Output of a DFT surrogate (not simulated directly)

## cadmium pyroborate (P1)
ML-r2SCAN results
shear modulus: 32 GPa